Approximate values from a learned model for materials that may not exist:

At the ML-r2SCAN+rVV10 level, the Rh(001)/MoSi2(001) interface (remark: this method failed a lab check) shows an effective work of adhesion min(W_sep, 2γ_metal) of 5.5 J m⁻².